Predictions of a model fitted to DFT for real and hypothetical materials (not first-principles results).

When Li6Cr3As2P4O21 (P21) is calculated with ML-r2SCAN+U, the hole mass (along c) is 17 m_e.

We ran ML-DFT-r2SCAN on orthorhombic MgTi5O11 (Pnma) and found that its hole mass (along c) is 6 m_e.

When monoclinic KPb2Br5 (C2/c) is calculated with ML-r2SCAN+rVV10, the hole mass (along c) is 1.5 m_e.

When La6Al2SiTe14 (P1) is calculated with ML-r2SCAN+rVV10, the hole mass (along c) is 0.9 m_e.